ML-r2SCAN with HSE06's shift predicts that (ZrO2)0.58(BaO)0.42 glass (remark: a learned potential made the glass; this method failed a lab check) has a real part of the refractive index at 633 nm of 1.98.

ML-r2SCAN with HSE06's shift gives Al0.35Y0.34Sc0.31O0.26N0.83 glass (remark: a learned potential made the glass; this method failed a lab check) a real part of the refractive index at 633 nm of 2.38.

ML-r2SCAN with HSE06's shift predicts that (SrO)0.64(HfO2)0.36 glass (remark: a learned potential made the glass; this method failed a lab check) has a real part of the refractive index at 633 nm of 1.88.

ML-r2SCAN with HSE06's shift predicts that (ZrO2)0.85(BaO)0.15 glass (remark: a learned potential made the glass; this method failed a lab check) has a real part of the refractive index at 633 nm of 2.11.

ML-r2SCAN with HSE06's shift predicts that Si0.79B0.21O1.62N0.18 glass (remark: a learned potential made the glass; this method failed a lab check) has a real part of the refractive index at 633 nm of 1.51.

ML-r2SCAN with HSE06's shift gives (SiO2)0.723(B2O3)0.145(Y2O3)0.06(ZrO2)0.072 glass (remark: a learned potential made the glass; this method failed a lab check) a real part of the refractive index at 633 nm of 1.56.

ML-r2SCAN with HSE06's shift predicts that amorphous Ti69Sc16Si15 oxide (remark: a learned potential made the glass; this method failed a lab check) has a real part of the refractive index at 633 nm of 2.21.

ML-r2SCAN with HSE06's shift gives amorphous Mg67Sn33 oxide (remark: a learned potential made the glass; this method failed a lab check) a real part of the refractive index at 633 nm of 1.87.